Surrogate-model predictions for known or invented materials (not calculations).

## Y4PSe2S (P2/m)
ML-r2SCAN+rVV10 results
elastic stiffness constant C13: 62 GPa

## SrEuMnZnFe2N4 (Cmmm)
ML-r²SCAN results
elastic stiffness constant C13: 57 GPa

## Mn2RuRh (P4/mmm)
ML-r²SCAN results
elastic stiffness constant C13: 155 GPa

## V12PdPt2Rh (Pmmm)
ML-r²SCAN results
elastic stiffness constant C13: 129 GPa

## Sr5Ir2O9 (P321)
ML-r²SCAN results
elastic stiffness constant C13: 67 GPa

## CrS2Pt (P42/mmc)
ML-r²SCAN results
elastic stiffness constant C13: 68 GPa

## TiNb4Mo3 (P4/mmm)
ML-r²SCAN results
elastic stiffness constant C13: 139 GPa

## Sc2TaMnCo3Ag2 (Pm)
ML-r²SCAN results
elastic stiffness constant C13: 88 GPa

## HfZn2NiPt (P1)
ML-r²SCAN results
elastic stiffness constant C13: 122 GPa

## FeSbRhS4 (Imma)
ML-r²SCAN results
elastic stiffness constant C13: 63 GPa

## YNi3 (R-3m)
ML-r²SCAN results
elastic stiffness constant C13: 94 GPa

## ScHfCoSi2 (C2/m)
ML-r²SCAN results
elastic stiffness constant C13: 69 GPa

## Li2Sc6Al24InCu4 (C2221)
ML-r²SCAN results
elastic stiffness constant C13: 48 GPa

## YPd4AuGa2 (Cmmm)
ML-r²SCAN results
elastic stiffness constant C13: 111 GPa

## RhPdGaAl (P4mm)
ML-r²SCAN results
elastic stiffness constant C13: 162 GPa

## Pt2Ga (P2/m)
ML-r²SCAN results
elastic stiffness constant C13: 158 GPa